Formula, Symmetry, System, Theory, Remark, Result
TlFeSe2, C2/m, (010) surface, ML-DFT-r2SCAN, -, IP 5.26 eV
amorphous Si25B6.3Al3.3Ba2.2O56.2N6.9, -, -, ML-r2SCAN+rVV10, a learned potential made the glass, E 66 GPa
mercury(I) molybdate, P1, -, ML-DFT-r2SCAN, -, mean linear CTE at 300 K 13.4 ppm/K
YCu5/AlGaAs2(001) interface, -, -, ML-DFT-r2SCAN, -, γ_int 0.18 J/m²
I41/amd LuVO4(100)/Fm-3m CaF2(111) junction, -, -, ML-r2SCAN+rVV10 with HSE06 band edges, -, band offset VBM(LuVO4) − VBM(CaF2) 1.72 eV
TaRh2Pt5, I4/mmm, -, ML-DFT-r2SCAN, -, plasma frequency ω_p 4.13 eV
zinc tin trioxide, I4/mmm, -, ML-DFT-r2SCAN, -, mean linear CTE at 300 K 7.8 ppm/K
Ca3Mg2Al4Si4As2, P-3m1, -, ML-DFT-r2SCAN, -, incompressibility 63 GPa
"P63mc CdSe(10-10)/I4/mmm Ba2ZnN2(101) junction, coincidence cell 3", -, -, ML-r2SCAN+rVV10 with HSE06 band edges, -, band offset VBM(CdSe) − VBM(Ba2ZnN2) -0.93 eV
CuInW2O8, C2/c, N substitutional on O, ML-DD-RSH-CAM, further charges may be stable, ε(-/0) − E_v 1.36 eV
Ba2ZnPN, P21/m, -, ML-DFT-r2SCAN, -, effective mass (holes) 0.39 m_0
CaNbAsO4, P-1, -, ML-DFT-HSE06, -, predicted E_g 1.26 eV
YInO3/Ca0.5Pb0.5HfO3 on KTaO3(001), -, -, an ML model of a dielectric-dependent hybrid+SOC, this method failed a lab check, band offset VBM(YInO3) − VBM(Ca0.5Pb0.5HfO3) -0.84 eV
amorphous La17.6Si12.6Ti4Ta1.8O64, -, -, ML-DFT-HSE06, a learned potential made the glass, predicted band gap E_g including band-tail states 5.03 eV
LaHf2N3, P-3m1, -, ML-DFT-PBEsol, -, shear modulus of elasticity 147 GPa
Co8NiSi4B2, I-42m, -, ML-DFT-r2SCAN, -, shear modulus of elasticity 109 GPa